LiBa2ReN4 [P21/m], (101) surface plane, from the bulk band edges
functional: ML-HSE06
VBM depth below vacuum: 3.5 eV

Ta2VN5 [Pnma], (013) surface plane, from the bulk band edges
functional: ML-HSE06
VBM depth below vacuum: 6.4 eV